Values estimated by a neural network (not first-principles results)

ML-r²SCAN+rVV10 predicts that Li6MnS4 (space group P42/nmc) (remark: without LO-TO splitting) has a top zone-centre optical mode of 455 cm-1. ML-r²SCAN+U predicts that H6Mg2MnO6 (space group P21/c, monoclinic) (remark: without LO-TO splitting) has a top zone-centre optical mode of 3742 cm-1.